This document contains no calculations or measurements, only machine-learned estimates of what each named method would give. Some random noise has been added.

In the ML-estimated HSE06 description of a pair of adjacent defects in θ-Al2O3 comprising interstitial W and Cu at an interstitial site (remark: all defects neutral), the defect-defect binding energy is -0.6 eV.
The table lists the ML-estimated HSE06 interstitial trapping energy (energy before capture minus energy after, neutral charge states throughout) for an interstitial Cu atom trapped by a complex of one vacancy and three S on adjoining lattice sites in Ge (Fd-3m) as 2.0 eV.
The predicted total vacancy-dopant binding energy for the vacancy-centred GaIn3V cluster in Ge (Fd-3m) (remark: all defects neutral), using ML-estimated HSE06, is 3.5 eV.
Here the defect-pair binding energy for SiGe, ordered as zinc blende (the real alloy is random) containing La occupying one Si site and substitutional Ru on the Si site as nearest neighbours (remark: all defects neutral) is given by ML-estimated HSE06 as about 1.2 eV.
ML-estimated HSE06 | silicon containing a single Sc interstitial attached to a cluster of four Zn substituted next to a vacancy (remark: all defects neutral) | stepwise interstitial binding energy | 2.71 eV
The entry for the Co interstitial next to substitutional Re on the W site in WS2 (P63/mmc) records the ML-estimated HSE06 pair binding strength (energy by which the neutral pair lies below its separate neutral constituents) as about 1.1 eV.
[ML-estimated r2SCAN] The interfacial work of separation for Sn(100) on α-MoB-type MoB(110) with N at a coverage of 0.83 ML between them (remark: not checked against measurements) is 0.45 J/m2.
Estimated best-site segregation energy for an interstitial Co atom where amorphous La0.6Sc0.4O1.5 meets SiGe(001) (remark: an idealized interface; a learned potential made the glass) (ML-estimated r2SCAN): about -1.18 eV.
ML-estimated HSE06 puts the neutral-pair binding energy (positive when the pair is more stable than its separate neutral parts) for the first-neighbour pair formed by a single Te atom replacing O and the Mn_i defect in rutile GeO2 at -0.58 eV.
The short answer is that the ML-estimated HSE06 defect-defect binding energy for quartz-type GeO2 containing an interstitial Na atom and the Mo-on-Ge substitution as nearest neighbours (remark: all defects neutral) is 3.6 eV.
Applied to an interface holding B at 1.00 monolayer coverage between Na(110) and rock salt-type TaN(001) (remark: this method has passed no lab check, and failed one on pairs that react), ML-estimated r2SCAN+rVV10 gives the work of adhesion (energy per area to part the interface into relaxed surfaces, leaving the impurity where the energy is lower) as about 1.9 J/m².
The value we adopt for the ML-estimated r2SCAN best-site segregation energy of one In atom in place of a host Si atom located at the Si(001)/Ca boundary (remark: an idealized interface) is -1.57 eV.
For reference, the ML-estimated r2SCAN bulk-to-interface segregation energy for interstitial Ti placed at the NiGe-on-Si(001) interface (remark: an idealized interface) is -2.3 eV.
ML-estimated r2SCAN predicts the segregation energy per atom (most stable interface position minus a position inside the semiconductor) for the S_Si substitutional defect where amorphous Ho2Si2O7 meets Si(001) (remark: an idealized interface; a learned potential made the glass) to be -1.6 eV.
Property: defect-pair binding energy; system: monolayer MoS2 with the vanadium adatom sitting right next to Se substituting for S (remark: all defects neutral); ML-estimated HSE06 value: -0.12 eV.
For germanium with a single Ga atom replacing Ge sitting right next to a substitutional Sb atom (remark: all defects neutral), ML-estimated HSE06 gives the binding energy as about 1.28 eV.
Question: For ZrSi2 on SiGe(001) with interstitial Zn at the interface (remark: an idealized interface), what is the segregation energy (final minus initial energy as the dopant leaves the semiconductor interior for the best interface site) in ML-estimated r2SCAN? Answer: -2.1 eV.
